Surrogate-model predictions

Within surrogate r2SCAN+rVV10, R-3m KLaO2(10-14) on P4/nmm WO3(001) is found to have an interfacial work of separation of 0.53 J/m2.

Within surrogate r2SCAN+rVV10, a film of Pt (001) on C49-structured TiSi2 (001) (remark: this method has passed no lab check, and failed one on pairs that react) is found to have an interfacial work of separation of 5.21 J/m2.

Within surrogate r2SCAN+rVV10, C2/m TaSb2(10-1) on C2/m Pt3Si(11-1) is found to have an interfacial work of separation of 2 J/m2.

Within surrogate r2SCAN+rVV10, Fd-3m LiGa(110) on Fd-3m La2Hf2O7(110) (remark: this method failed a lab check: work of separation) is found to have an interfacial work of separation of 0.8 J/m2.

Within surrogate r2SCAN+rVV10, ZnS (100) (F-43m)/Rh2O3 (100) (Pbcn) is found to have an interfacial work of separation of 1.93 J/m2.

Within surrogate r2SCAN+rVV10, P63/mmc PtSb(10-10) on Pnma CuSbS2(001) (remark: this method failed a lab check: work of separation) is found to have an interfacial work of separation of 0.43 J/m2.

Within surrogate r2SCAN+rVV10, Ir (111) (Fm-3m)/SrS2 (100) (I4/mcm) (remark: this method failed a lab check: work of separation) is found to have an interfacial work of separation of 2.21 J/m2.

Within surrogate r2SCAN+rVV10, Mo3Te4 (10-11) (R-3)/GeO2 (01-11) (P3121) (remark: this method failed a lab check: work of separation) is found to have an interfacial work of separation of 1.05 J/m2.